Provenance: each value below was estimated by a machine-learned model emulating the named method, and none was calculated or measured. Some random noise has been added.

Turning to molybdenum disilicide-type WSi2(101) covered first with 8.6 Cl atoms per square nanometre and then with W(110) (remark: not checked against measurements), the ML-r2SCAN work of separation amounts to about 0.00 J/m².
Q: What is the ML-r2SCAN relaxed work of separation (impurity left on the energetically preferred surface) for Cr(110)/Fe2P-type Pd2Si(11-21) with 2.8e14 atoms/cm² of Cr between film and substrate (remark: not checked against measurements)? A: 3.49 J/m2.
The table lists the ML-r2SCAN relaxed interfacial work of separation for an overlayer of TiN(001) on rock salt-type HfC(001) with H at an areal density of 11.7 nm^-2 at the buried interface (remark: not checked against measurements) as about 0.5 J/m².
Evaluating the work of separation (relaxed separated slabs minus the joined interface, per unit area, with the impurity on its preferred side) for the TiN(001)/C-ended W2C(110) (ζ-Fe2N structure) interface after the addition of N impurities at 6.3e14 cm⁻² (remark: this method has passed no lab check, and failed one on pairs that react) with ML-r2SCAN+rVV10 gives 1.3 J/m².
We report the ML-r2SCAN relaxed separation work for a film of Pd(111) on MoB(112) (α-MoB structure) with Si at 1/4 monolayer coverage at the interface (remark: not checked against measurements) as 2.6 J/m².
In ML-r2SCAN+rVV10, the relaxed interfacial work of separation associated with a film of Pt(001) on O-ended delafossite-type PdCoO2(0001) with 0.36 ML of S at the interface (remark: this method has passed no lab check, and failed one on pairs that react) is about 0.3 J/m².
